Values estimated by a neural network (not simulated directly)

When Ga3Zn4B5O16 (R32, rhombohedral) is calculated with ML-DFT-HSE06, the predicted VBM–CBM gap is 5.4 eV.
We ran ML-DFT-HSE06 on Mo6ZnSe8 (Pm, monoclinic) and found that its predicted VBM–CBM gap is 0.0 eV.
We ran ML-DFT-HSE06 on Nb8Pr7SnO32 (C2, monoclinic) (remark: 4f levels left out) and found that its predicted VBM–CBM gap is 1.9 eV.
When AlScCaSiO6 (P2_1/c, monoclinic) is calculated with ML-DFT-HSE06, the predicted VBM–CBM gap is 6.7 eV.